Estimated by a model fitted to DFT

We ran ML-estimated r²SCAN+rVV10 on orthorhombic V3B4(001) covered by orthorhombic Y3Ge5(001) and found that its work of separation per unit area is 4.4 J/m^2.
We ran ML-estimated r²SCAN+rVV10 on Pm-3m PdCu3(111) on Fm-3m KCl(100) (remark: this method failed a lab check: work of separation) and found that its work of separation per unit area is 0.5 J/m^2.
When tetragonal BaNb7O9(001) covered by Pu2C3-type Y2C3(100) is calculated with ML-estimated r²SCAN+rVV10, the work of separation per unit area is 1.7 J/m^2.
When rhombohedral HgIn(10-14) covered by α-Al(100) is calculated with ML-estimated r²SCAN+rVV10, the work of separation per unit area is 1.4 J/m^2.
We ran ML-estimated r²SCAN+rVV10 on F-43m ZnTe(100) on P-4m2 CdZnTe2(100) [zincblende (110)] and found that its work of separation per unit area is 0.4 J/m^2.
We ran ML-estimated r²SCAN+rVV10 on cubic Nb3Sn(110) covered by face-centered cubic Au(100) and found that its work of separation per unit area is 4.1 J/m^2.
We ran ML-estimated r²SCAN+rVV10 on P63/mcm Zr5Si3(10-10) on P4132 Ta3Al2C(110) and found that its work of separation per unit area is 3.7 J/m^2.
When Fm-3m Ir(100) on I41/amd NbBO4(110) is calculated with ML-estimated r²SCAN+rVV10 (remark: this method failed a lab check: work of separation), the work of separation per unit area is 1.6 J/m^2.